Crystal, Space group, Case, Functional, Remark, Result
Ti(0001) on a Sc2Si2O7(111) substrate, -, -, ML-r2SCAN+rVV10 with HSE06 band edges, -, n-type Schottky barrier height 1.60 eV
Mg8Cu3Re4SbO26, No. 2, -, ML-HSE06 hybrid DFT, -, ε∞ 4.44
TlAl3N4, No. 176, (12-30) slab, ML-r2SCAN+rVV10, -, E_vac − E_VBM 5.37 eV
NaTlO2(10-14) on a Sr4As2O(001) substrate, -, -, ML-r2SCAN+rVV10 with HSE06 band edges, -, valence band step from the substrate to the film -2.09 eV
Hg impurity in Al at T = 550 K, -, -, ML-r2SCAN meta-GGA, -, Gibbs free energy of grain boundary segregation -0.44 eV
Mn5Ge4, No. 62, (121) slab, ML-DFT (PBEsol), -, work function Φ 4.65 eV
Sr2AgZn2, No. 12, -, ML-r2SCAN meta-GGA, -, plasma energy ħω_p 3.42 eV
CoNiS6, No. 12, -, ML-r2SCAN+rVV10, without LO-TO splitting, highest optical phonon frequency at Γ 452 cm⁻¹
Au3Ba on a HfSiO4 substrate, -, -, ML-r2SCAN meta-GGA, a learned potential made the glass; this method failed a lab check, "effective gate work function φm,eff 3.71 eV"
amorphous Ge26Si11Te63, -, -, ML-r2SCAN+rVV10, a learned potential made the glass, ρ 5.04 g/cc
Pb4MnBi3O13, No. 8, -, ML-r2SCAN+U, -, me* 0.93 m0
Zn3CdPoTe3, No. 160, -, ML-r2SCAN+rVV10, -, bulk modulus B 46.9 GPa
Ga2AsP(001) with a LaPd3 overlayer, -, -, ML-r2SCAN with HSE06 band edges, this method failed a lab check, n-type Schottky barrier height 1.05 eV
amorphous Ge24As16Te60, -, -, ML-HSE06 hybrid DFT, a learned potential made the glass, estimated gap without tail states 1.30 eV
La4IrTe3, No. 13, -, ML-r2SCAN+rVV10, -, formation energy -1.59 eV atom⁻¹
"Mo(110) grown on Hf3Ge(100), fit 2", -, -, ML-r2SCAN+rVV10, this method failed a lab check, work of separation per unit area 4.23 J m⁻²
MnFe(PO4)2, Pmn21, "(120) surface, from the bulk band edges", ML-HSE06 hybrid DFT, -, E_vac − E_VBM 9.08 eV
Ba2Ga3Bi, No. 156, (11-20) slab, ML-r2SCAN meta-GGA, -, surface energy 0.58 J m⁻²
Y2Fe3Si4, No. 63, -, ML-r2SCAN meta-GGA, -, modulus of rigidity (G) 83 GPa
Nb2Ni3S8, No. 55, -, ML-r2SCAN+rVV10, -, formation energy -0.82 eV atom⁻¹
Sc2HfAuN, No. 123, (101) slab, ML-r2SCAN meta-GGA, -, work function Φ 3.13 eV
CdPdV2O7, No. 74, -, ML-r2SCAN meta-GGA, -, me* 3.4 m0
K4Na6Ge10S15, No. 12, -, ML-r2SCAN meta-GGA, -, modulus of rigidity (G) 14.1 GPa
scheelite-type lutetium orthoarsenate, -, -, ML-r2SCAN meta-GGA, -, static dielectric constant ε0 12.2